Provenance: each value below was estimated by a machine-learned model emulating the named method, and none was calculated or measured. Some random noise has been added.

Entry for the Ru_Ti substitutional defect with the Cl interstitial as its nearest neighbour in anatase TiO2: surrogate HSE06 defect binding energy (pair and separate parts all uncharged, positive means bound) = 1.45 eV.
The surrogate HSE06 prediction for the defect-pair binding energy of Ag at an interstitial site directly beside the Na-on-Ge substitution in GeO2 (P42/mnm) (remark: all defects neutral) is about 5.7 eV.
For reference, the surrogate HSE06 binding energy (cost of moving the two defects far apart, all species neutral) for an interstitial Mo atom with Pt at an interstitial site as its nearest neighbour in monoclinic ZrO2 is about 0.4 eV.
Note on N on the S sublattice and an adsorbed Zr atom side by side in monolayer MoS2: binding energy (neutral pair relative to its separate neutral parts, positive if bound) with surrogate HSE06 is about 2.9 eV.
At the surrogate HSE06 level, the defect-pair binding energy (all species neutral, positive for attraction) for the 1NN complex of N on the As sublattice with the Au interstitial in zinc-blende AlAs is 0.9 eV.
The predicted defect-pair binding energy for W occupying one Sr site with Cu occupying one Sr site as its nearest neighbour in SrTiO3 (I4/mcm) (remark: all defects neutral), using surrogate HSE06, is about 2.8 eV.
If surrogate HSE06 is used for the Mo monovacancy and substitutional Sb on the S site in adjacent positions in the monolayer MoS2 lattice, the resulting neutral-pair binding energy is 1.9 eV.
